Estimates from a network trained on simulations for known or invented materials (not calculations)

When CdZn2F6 (Pm) is calculated with ML-r2SCAN, the static ε_r is 8. We ran ML-HSE06 on O vacancy in HfZr3O8 (P1) (remark: further charges may be stable) and found that its E(+/0) - E_VBM is 4.1 eV. When the In0.25Al0.25Ga0.5P/germanium heterojunction on GaP(001) is calculated with ML-HSE06 + spin-orbit coupling (remark: this method failed a lab check), the CBO (Ge − In0.25Al0.25Ga0.5P) is -0.1 eV. We ran ML-r2SCAN+rVV10 on C5H8O3S (P-1) and found that its hole mass is 7 m₀.